Mg<sub>2</sub>PtSe<sub>3</sub> (No. 36), temperature: 300 by ML-r²SCAN -> mean κ<sub>lat</sub> at 300 K with no phonon–isotope scattering (r2SCAN phonon BTE) 4.3 W m⁻¹ K⁻¹
As<sub>2</sub>Cs<sub>2</sub>InRb (No. 64) by ML-r2SCAN+rVV10 -> mean κ<sub>lat</sub> at 300 K with no phonon–isotope scattering (r2SCAN phonon BTE) 0.51 W m⁻¹ K⁻¹
Li<sub>8</sub>Te<sub>12</sub>Th<sub>3</sub>Zr (No. 3), temperature: 300 by ML-r²SCAN -> mean κ<sub>lat</sub> at 300 K with no phonon–isotope scattering (r2SCAN phonon BTE) 0.80 W m⁻¹ K⁻¹
AgLi<sub>3</sub>O<sub>2</sub> (No. 72), temperature: 300 K by ML-r²SCAN -> lattice thermal conductivity without isotope scattering 6.2 W m⁻¹ K⁻¹
AsCaLaMgO<sub>6</sub> (No. 4), temperature: 300 by ML-r²SCAN -> mean κ<sub>lat</sub> at 300 K with no phonon–isotope scattering (r2SCAN phonon BTE) 4.3 W m⁻¹ K⁻¹
K2Au2PaTe4 (C2/m), temperature: 300 by ML-r2SCAN+rVV10 -> mean κ<sub>lat</sub> at 300 K with no phonon–isotope scattering (r2SCAN phonon BTE) 0.52 W m⁻¹ K⁻¹
O<sub>6</sub>ScTaZr (No. 14) by ML-r2SCAN+rVV10 -> mean κ<sub>lat</sub> at 300 K with no phonon–isotope scattering (r2SCAN phonon BTE) 6.4 W m⁻¹ K⁻¹
CdCr<sub>4</sub>Cu<sub>2</sub>S<sub>8</sub> (No. 166), temperature: 300 K by ML-r²SCAN -> lattice thermal conductivity without isotope scattering 2.49 W m⁻¹ K⁻¹
CsLiCN2 (R3) by ML-r²SCAN -> mean κ<sub>lat</sub> at 300 K with no phonon–isotope scattering (r2SCAN phonon BTE) 1.38 W m⁻¹ K⁻¹
La<sub>6</sub>MoO<sub>12</sub>Te (No. 2) by ML-r²SCAN -> mean κ<sub>lat</sub> at 300 K with no phonon–isotope scattering (r2SCAN phonon BTE) 2.44 W m⁻¹ K⁻¹
AuDySrTe<sub>3</sub> (No. 62), temperature: 300 by ML-r2SCAN+rVV10 -> mean κ<sub>lat</sub> at 300 K with no phonon–isotope scattering (r2SCAN phonon BTE) 0.63 W m⁻¹ K⁻¹
Cd<sub>3</sub>O<sub>5</sub>Si (No. 33), temperature: 300 K by ML-r²SCAN -> lattice thermal conductivity without isotope scattering 1.52 W m⁻¹ K⁻¹